These calculated values have been blurred a little, so none is exact.

Method: approximate HSE06 hybrid DFT; property: transition level below conduction band (+1/0); structure: a Li–Zr defect pair (Li_Ga–Zr_Ga) in β-gallia (C2/m, monoclinic); value: 3.04 eV.
The approximate r2SCAN meta-GGA binding energy (positive if they attract) (F_O(+1) + Ge_Zr(-2) → F_O–Ge_Zr(-1)) for a F–Ge defect pair (F_O–Ge_Zr) in monoclinic zirconium oxide (P2₁/c, monoclinic) is 0.86 eV.
Within the approximate r2SCAN meta-GGA approximation, the segregation energy at the deepest site for As solute in hcp Co at 650 K takes the value -0.17 eV.
For I-4 Ni3P(110) on F-43m GaP(110) (remark: this method failed a lab check: a barrier's change between two metals on one substrate), approximate r²SCAN+rVV10 with HSE06 band edges gives the electron barrier as about 1.27 eV.
Note that the approximate r2SCAN meta-GGA lowest energy found relative to the nearest pair (charge +3, 5.37 Å apart) for a F–vacancy defect pair (F_O–Vac_O) in rhombohedral perovskite lanthanum aluminum oxide is about -0.06 eV.
[approximate r2SCAN meta-GGA] The activation energy of diffusion for Cr migration by the vacancy mechanism in Mo (Im-3m, bcc, on Mo's site, paired with a vacancy of Mo) is 4.51 eV.
Note on crystalline HfLu on amorphous ZrO2 with 4.5 O/nm² between them (remark: a learned potential made the glass): unrelaxed work of separation with approximate r2SCAN meta-GGA is about 4.86 J/m².
Going by approximate HSE06 hybrid DFT, the migration barrier (along [0 0 1]) for H migration by the interstitial mechanism in GeO2 (P42/mnm, rutile, charge +1) should be 1.08 eV.
Here the hole barrier for WN on 3C-SiC (110) (remark: this method failed its lab check) is given by approximate r²SCAN with HSE06 band edges as 2.0 eV.
The entry for Ru (0001) on a HfC (001) substrate records the approximate r²SCAN+rVV10 work of separation as about 3.2 J/m².
Question: For a Cl–vacancy defect pair (Cl_O–Vac_O) in monoclinic zirconium oxide (P2₁/c, monoclinic), what is the binding energy (positive if they attract) (Cl_O(+1) + v_O(0) → Cl_O–v_O(+1)) in approximate HSE06 hybrid DFT? Answer: about -0.18 eV.
Entry for an Al–Al defect pair (Al_Si–Al_Si) in 3C-silicon carbide: approximate HSE06 hybrid DFT binding energy (positive if they attract) (Fermi level at mid-gap) = about -0.18 eV.
Within approximate PBE0, the binding energy (positive if they attract) (La_Zr(-1) + Ti_Hf(0) → La_Zr–Ti_Hf(-1)) for a La–Ti defect pair (La_Zr–Ti_Hf) in ordered Hf₀.₅Zr₀.₅O₂ (Pc, monoclinic, alloy in an ordered configuration) comes to about 0.70 eV.
Note on B on Si's site next to B on Si's site in 4H-SiC (P63mc): binding energy (positive if they attract) (B_Si(-1) + B_Si(-1) → B_Si–B_Si(-2)) with approximate HSE06 hybrid DFT is -0.54 eV.
This section concerns MoPb on amorphous HfSiO4 (remark: a learned potential made the glass), whose unrelaxed work of separation in approximate r2SCAN meta-GGA is about 0.54 J/m².
The approximate PBE0 functional places the metastable transition level above valence band (0/-1) for a Ga vacancy defect (Vac_Ga) in beta-gallia (remark: v_Ga can rearrange into a lower defect) at about 1.59 eV.
The approximate HSE06 hybrid DFT data give the top of the highest hop in which the guest moves for vacancy-mediated O diffusion on the Si sublattice in 3C-silicon carbide (neutral, unpaired electrons: 2) (remark: The search reached its limit of time before it had tried every likely hop, so a lower path is likelier than usual; In r2SCAN the search met a form with two or more host atoms on other elements' sites, 4.7 eV under the path's top; The r2SCAN search in 128 sites also met a path whose top is at only about 6.1 eV; If the spin changes on the way, to 0 unpaired electrons, the barrier in r2SCAN could be as low as 4.90 eV, or lower if opposite spins part; If the spin changes on the way, to 0 unpaired electrons, the barrier in HSE06 could be as low as 5.23 eV, or lower if opposite spins part; In r2SCAN, in the smaller cell, this record's own spin lies at only 5.03 eV at the highest saddle of the path with 0 unpaired electrons) as about 7.26 eV.
Estimated valence offset (film less substrate) for a Cu₂ZnGeS₄ (001)/ferroelectric orthorhombic ZrO₂ (100) junction (approximate r²SCAN+rVV10 with HSE06 band edges): about 3.2 eV.
